Surrogate-model predictions

{"compound": "baddeleyite-type hafnium dioxide", "system": "nearest-neighbor Sc_Hf–Si_Hf pair", "method": "ML-HSE06", "binding energy Eb (n-type limit, EF = Ec, positive if bound) [eV]": -0.19}